Machine-learning estimates for possibly hypothetical materials (not first-principles results).

Al2O20P5Y3 (C2/c), T = 300 K
functional: ML-r²SCAN
phonon frequency below which 50% of the heat is carried: 60.7 1/cm

BFe6Ga2 (Fm-3m)
functional: ML-r²SCAN
remark: probably metallic, and in good metals electrons carry most of the heat
minimum lattice thermal conductivity κ_min: 1.02 W/(m K)